Estimates from a network trained on simulations for known or invented materials.

When the (001) surface of YBi12Fe6O14Se6 in P4mm is calculated with ML-RPBE, the RPBE ΔE_ads(*O) is 0.73 eV.

We ran an ML model of the study of adsorption in HSE06+D4 (starting from r²SCAN's structures) on the (010) BaPd5Sn3 surface in Cmcm and found that its HSE06+D4 adsorption energy of sulfur is -1.51 eV.

We ran ML-RPBE on the (100) Cr3Ru4Bi surface in Im-3m and found that its RPBE ΔE_ads(*N) is -1.16 eV.

When the (001) Mg8Ni3CdAl3Te6 surface in P1 is calculated with ML-RPBE, the RPBE ΔE_ads(*H) is -0.24 eV.